formula, symmetry, system, functional, remark, result
cubic MnS2 (manganese disulfide), Pa-3, (210) surface, an ML model of the study of adsorption in HSE06+D4 (starting from r2SCAN's structures), -, energy of adsorption of CO from the D4-corrected HSE06 hybrid functional -0.70 eV
monoclinic V2Y2Si3O12, C2/c, -, ML-r2SCAN+U, -, valence-band hole effective mass 16.2 m₀
In0.3125Ga0.6875As0.3125Sb0.6875/InAlAs (56.25% In) heterojunction on GaSb(001), -, -, ML-HSE06+SOC, this method failed a lab check, Ec(In0.5625Al0.4375As) - Ec(In0.3125Ga0.6875As0.3125Sb0.6875) 0.05 eV
"a-SiH (atomic ratio Si:H = 82:18, mass density 2.129 g cm⁻³)", -, -, ML-r2SCAN+rVV10, a learned potential made the glass, formation energy 0.25 eV/atom
triclinic In4Sn3O12(001) covered by tetragonal silver indium selenide (110), -, -, ML-r2SCAN+rVV10, this method failed a lab check, ideal work of separation 1.00 J/m^2
cubic AlNb6Ta, Pm-3, -, ML-r²SCAN, -, ΔEf -0.13 eV/atom
(10-12) trigonal V2Si surface, P-3m1, -, ML-r²SCAN, -, specific surface energy 2.54 J/m^2
rhombohedral NbBiK2O6, R3, W_Nb center, ML-HSE06, further charges may be stable, (+1/0) donor level above the valence band 2.60 eV